Neural-network predictions for real and hypothetical materials

KLiMnS₂ (space group I4̄m2); ML-r2SCAN shifted to the HSE06 gap; direct absorption at 589 nm: 0.0 per μm
Sn(OH)Br (space group Cm); ML-r2SCAN+rVV10 shifted to the HSE06 gap; direct absorption at 589 nm: 0.0 per μm
BiLa(BO3)2 (space group R-3); ML-r2SCAN shifted to the HSE06 gap with spin–orbit coupling; direct absorption at 589 nm: 0.0 per μm
CsLi₂(SH)₃ (space group I4̄2m); ML-r2SCAN shifted to the HSE06 gap; direct absorption at 589 nm: 0.0 per μm
C₁₅H₁₇AuClN₅ (space group P1̄); ML-r2SCAN+rVV10 shifted to the HSE06 gap; direct absorption at 589 nm: 0.0 per μm
VWO₃ (space group P2₁/c); ML-r2SCAN+U shifted to the HSE06 gap; direct absorption at 589 nm: 21.1 per μm
Fe₇H₁₄ClN₁₀NdO₆ (space group P1̄); ML-r2SCAN+rVV10 shifted to the HSE06 gap; direct absorption at 589 nm: 0.1 per μm
C₁₄H₆Cu₂N₂O₁₀Np (space group P1̄); ML-r2SCAN+rVV10 shifted to the HSE06 gap; direct absorption at 589 nm: 0.0 per μm
Mg₃CuMo₂S₂O₁₆ (space group P2₁/c); ML-r2SCAN shifted to the HSE06 gap; direct absorption at 589 nm: 0.0 per μm
AgBiSnSe₃ (space group P1̄); ML-r2SCAN+rVV10 shifted to the HSE06 gap; direct absorption at 589 nm: 39.0 per μm
Ba4As4Se5S5 (space group P21); ML-r2SCAN+rVV10 shifted to the HSE06 gap; direct absorption at 589 nm: 1.0 per μm
C₃As₆O₆N₈ (space group R3); ML-r2SCAN shifted to the HSE06 gap; direct absorption at 589 nm: 0.0 per μm
K2MgCaBr6 (space group R3); ML-r2SCAN+rVV10 shifted to the HSE06 gap; direct absorption at 589 nm: 0.0 per μm
B₇AsO₁₂ (space group P2₁/c); ML-r2SCAN+U shifted to the HSE06 gap; direct absorption at 589 nm: 0.0 per μm
Cs₂SBr₄Cl₂ (space group I4/mmm); ML-r2SCAN+rVV10 shifted to the HSE06 gap; direct absorption at 589 nm: 0.0 per μm
Mn21Sb3H24N8O8 (space group C2/c); ML-r2SCAN+rVV10 shifted to the HSE06 gap; direct absorption at 589 nm: 1.2 per μm
LiScTe2 (space group Imma); ML-r2SCAN+rVV10 shifted to the HSE06 gap; direct absorption at 589 nm: 7.1 per μm
VNi₂Pb₂F₁₂ (space group P3̄1m); ML-r2SCAN+U shifted to the HSE06 gap; direct absorption at 589 nm: 0.0 per μm
NaFeMoAs2P2O14 (space group P1); ML-r2SCAN+U shifted to the HSE06 gap; direct absorption at 589 nm: 0.0 per μm
LiPH2S2 (space group C2/m); ML-r2SCAN+rVV10 shifted to the HSE06 gap; direct absorption at 589 nm: 0.0 per μm
ZnSiO3 (space group Pnma); ML-r2SCAN shifted to the HSE06 gap; direct absorption at 589 nm: 0.0 per μm
Al₈Cd₂TeP₈Se (space group P2₁/m); ML-r2SCAN shifted to the HSE06 gap with spin–orbit coupling; direct absorption at 589 nm: 0.1 per μm
AgPu(PO₄)₂ (space group C2/m); ML-r2SCAN shifted to the HSE06 gap; direct absorption at 589 nm: 6.8 per μm
KCd₂AtO₈ (space group C2/m); ML-r2SCAN shifted to the HSE06 gap; direct absorption at 589 nm: 0.0 per μm
Mg₂Mn₅CoNi₃O₁₄ (space group C2); ML-r2SCAN+U shifted to the HSE06 gap; direct absorption at 589 nm: 0.1 per μm
elpasolite Rb₂KInF₆; ML-r2SCAN shifted to the HSE06 gap with spin–orbit coupling; direct absorption at 589 nm: 0.0 per μm
C₁₂H₈I₂N₄Fe (space group Fdd2); ML-r2SCAN+rVV10 shifted to the HSE06 gap; direct absorption at 589 nm: 0.0 per μm
K3AsS3 (space group P213); ML-r2SCAN+rVV10 shifted to the HSE06 gap; direct absorption at 589 nm: 0.0 per μm
NaCoS₂ (space group C2/c); ML-r2SCAN+rVV10 shifted to the HSE06 gap; direct absorption at 589 nm: 5.2 per μm
ThCdAsN (space group R-3m); ML-r2SCAN shifted to the HSE06 gap; direct absorption at 589 nm: 3.3 per μm
N₂₃H₂₇BO₄ (space group P1); ML-r2SCAN+rVV10 shifted to the HSE06 gap; direct absorption at 589 nm: 0.0 per μm
C₁₄H₉F₂N₃O₃S (space group Cmcm); ML-r2SCAN+rVV10 shifted to the HSE06 gap; direct absorption at 589 nm: 0.0 per μm